Formula  Theory  Remark  Mass density (ρ) [g/cm³]
glassy niobium potassium oxide (K/(Nb+K) = 0.16)  ML-r2SCAN+rVV10  a learned potential made the glass  4.1
amorphous W89Ga11 oxide  ML-r2SCAN+rVV10  a learned potential made the glass  5.3
glassy tantalum silicon oxide (Si/(Ta+Si) = 0.19)  ML-r2SCAN+rVV10  a learned potential made the glass  6.5
amorphous W67Al14B15Zr4  ML-r2SCAN  a learned potential made the glass  14.9
glassy ZnSnAlGaOx (Zn:Sn:Al:Ga = 45:26:17:12)  ML-r2SCAN+rVV10  a learned potential made the glass  5.5
amorphous Si40La39Al21 oxynitride with 60% N  ML-r2SCAN+rVV10  a learned potential made the glass  4.7
glassy Hf-Al-O-N (cation ratio Hf:Al = 53:47, N/(N+O) = 0.16)  ML-r2SCAN+rVV10  a learned potential made the glass  7.2
glassy GeNbOx (Ge:Nb = 56:44)  ML-r2SCAN+rVV10  a learned potential made the glass  3.9
melt-quenched amorphous Fe–Sc–Zr (70 at.% Fe, 16 at.% Sc and 14 at.% Zr)  ML-r2SCAN  a learned potential made the glass  6.5
glassy B–Se–S (18 at.% B, 78 at.% Se and 4 at.% S)  ML-r2SCAN+rVV10  a learned potential made the glass  3.8
glassy Si-Al-Ca-O-N (cation ratio Si:Al:Ca = 47:38:15, N/(N+O) = 0.5)  ML-r2SCAN+rVV10  a learned potential made the glass  2.9
glassy Si-Al-Ca-O-N (cation ratio Si:Al:Ca = 77:19:4, N/(N+O) = 0.46)  ML-r2SCAN+rVV10  a learned potential made the glass  2.8